Estimated by a model fitted to DFT

diamond-cubic Ge (Fd-3m), single Ge vacancy adjacent to substitutional Zn on the Ge site | estimated HSE06 (remark: shallow levels aren't counted) | transition level above valence band (0/-1) 0.06 eV
θ-Al2O3 (C2/m), Re atom occupying an Al site beside B on the Al site | ML-estimated HSE06 (remark: shallow levels aren't counted) | transition level above valence band (-1/-2) 6.52 eV
monoclinic HfO2, nearest-neighbor pair of a La atom occupying a Hf site and a Be atom occupying a Hf site | ML-HSE06 (remark: shallow levels aren't counted) | transition level above valence band (-1/-3) 2.08 eV
wurtzite AlN, Ti_Al-H_i pair | ML-estimated HSE06 (remark: shallow levels aren't counted) | 0/-1 level relative to the VBM 4.36 eV